Machine-learning estimates, not calculations

Within surrogate HSE06, a complex of indium in place of one gallium atom and a molybdenum atom occupying a gallium site in beta-Ga2O3 is found to have a binding energy (positive if they attract) (In_Ga(0) + Mo_Ga(0) → In_Ga–Mo_Ga(0)) of 0 eV.
Within ML-predicted HSE06, Cl occupying one As site in the first coordination shell of Sn at a site normally held by Ga in zinc-blende GaAs [F-43m] is found to have a complex binding energy for total charge -1 of 0.69 eV.
Within ML-HSE06, the N interstitial paired with F at a site normally held by O at nearest-neighbour distance in bixbyite In2O3 [Ia-3] is found to have a binding energy for F_O(+1) + N_i(+1) → F_O–N_i(+2) of -0.27 eV.
The nearest-neighbour configuration of Cl substituting for O and substitutional Ge on the Al site in θ-Al2O3 [C2/m] was studied in surrogate HSE06, where its binding energy (positive if they attract) (Cl_O(+1) + Ge_Al(-1) → Cl_O–Ge_Al(0)) equals 1.3 eV.
Within ML-HSE06, a complex of F on the O site and a Na_i interstitial in o-HfO2 [Pca21] is found to have a fixed-charge binding energy for F_O(-1) + Na_i(+1) → F_O–Na_i(0) of 0.57 eV.
Fe on Zr's site next to Sr on Zr's site in monoclinic ZrO2 was studied in estimated HSE06, where its pair binding energy at total charge -1 equals 1.01 eV.
Within surrogate HSE06, As on N's site next to interstitial Mn in wurtzite GaN is found to have a binding energy associated with As_N(0) + Mn_i(+2) → As_N–Mn_i(+2) of 0.35 eV.
Within ML-HSE06, the 1NN complex of a single K interstitial with the Fe_Si substitutional defect in low quartz (SiO2) is found to have a pair binding energy at total charge +1 of 0.38 eV.
One Fe atom in an interstitial position directly beside Te at a site normally held by Si in diamond cubic Si [Fd-3m] was studied in ML-HSE06, where its pair binding energy for a Fermi level at mid-gap equals -0.02 eV.
A vacancy left by a missing P atom directly beside a single Cu interstitial in zinc-blende InP was studied in ML-HSE06, where its binding energy (positive if they attract) (v_P(+1) + Cu_i(+1) → v_P–Cu_i(+2)) equals 0.41 eV.
One F atom in place of a host N atom and Mn at an interstitial site on neighbouring sites in cubic BN was studied in estimated HSE06, where its pair binding energy for a Fermi level at mid-gap equals 0.78 eV.
Within ML-HSE06, a complex of substitutional Se on the O sublattice and Sr in place of one Hf atom in HfSiO4 [I41/amd] is found to have an energy gain upon Se_O(+3) + Sr_Hf(0) → Se_O–Sr_Hf(+3) of 3.05 eV.
Cl on the N site paired with a Li_Si substitution in sinoite (Si2N2O) was studied in estimated HSE06, where its energy released by the reaction Cl_N(+2) + Li_Si(-2) → Cl_N–Li_Si(0) equals 4.09 eV.
Within ML-HSE06, a hydrogen interstitial beside zinc at a strontium site in tetragonal SrTiO3 is found to have a binding energy (positive if they attract) (Fermi level at the conduction band's bottom) of 0.57 eV.
Li on Si's site next to Sb on C's site in 4H-SiC was studied in estimated HSE06, where its binding energy (positive if they attract) (Li_Si(-1) + Sb_C(+1) → Li_Si–Sb_C(0)) equals 2.84 eV.
The nearest-neighbour pair of one Sn atom in place of a host Al atom and substitutional Y on the Al site in wurtzite AlN [P63mc] was studied in estimated HSE06, where its pair binding energy for a Fermi level at mid-gap equals -0.02 eV.
Within ML-predicted HSE06, the Li_Ge-Cu_i pair in rutile GeO2 is found to have a neutral complex dissociation energy of 6.79 eV.
Within ML-predicted HSE06, the Ga_Mo-Ga_Mo complex in 2H-MoS2 is found to have a binding energy when E_F lies at mid-gap of -0.18 eV.
Within estimated HSE06, Cl at an interstitial site immediately neighbouring Bi on the C sublattice in C [Fd-3m] is found to have an association energy for Bi_C(+1) + Cl_i(0) → Bi_C–Cl_i(+1) of 0.77 eV.
Within estimated HSE06, the nearest-neighbour configuration of one Zr atom in place of a host Ti atom and an interstitial Li atom in anatase TiO2 is found to have a complex binding energy, Zr_Ti(0) + Li_i(+1) → Zr_Ti–Li_i(+1) of -0.09 eV.